# Learned estimates of DFT results for known or invented materials (not calculations)

CaSc$_2$Ir$_9$ (R$\bar{3}$m) by ML-r2SCAN meta-GGA => estimated band gap 0.00 eV
OsSbS (Fdd2) by ML-r2SCAN meta-GGA => estimated band gap 1.10 eV
Mg$_3$Ga$_6$As$_8$ (P3m1) by ML-r2SCAN meta-GGA => estimated band gap 0.35 eV
Pr2LuTh2Mn2Pd12 (I4/mmm) by ML-r2SCAN meta-GGA (remark: 4f levels left out) => estimated band gap 0.00 eV
Co4TbP2 (P4_2/mnm) by ML-r2SCAN meta-GGA (remark: 4f levels left out) => estimated band gap 0.00 eV
RhNiSn2 (Pmma) by ML-r2SCAN meta-GGA => estimated band gap 0.00 eV
Sr$_3$Ca$_4$ZnSO$_{11}$ (Pmc2$_1$) by ML-r2SCAN meta-GGA => estimated band gap 3.63 eV
V2Co3Sn7O16 (Pnma) by ML-r2SCAN+U => estimated band gap 1.36 eV